Estimates, from a fitted model

# ML-estimated fundamental band gap [electron volts]; ML-estimated Debye temperature [K]
Mg0.18Mn0.82SiN2 3.75 702
triclinic Re0.97Ti0.03KSeO5 (space group P-1) 2.89 219
Li2 Na1 P1 2.12 525
Ca1 F3 N4 Se4 2.88 200
Cs3Sc0.28Bi1.72Cl9 3.24 143
Mg0.6Cd2.4As2 0.42 205
Al3 Bi1 O6 3.76 483
Tl3Sb0.29Bi1.71Br9 2.39 115
Hf0.95Zr0.05TiO4 3.52 510
Ag1 Nd4 S4 Te4 1.06 223
AlSb0.07As0.93 1.99 382
RbInTe2 1.88 141
Dy0.8Sc0.2H3 2.29 465
Cd1 O3 P1 4.66 339
Al2 Fe1 S4 1.93 366
Mg1 Sb2 Sn1 0.69 218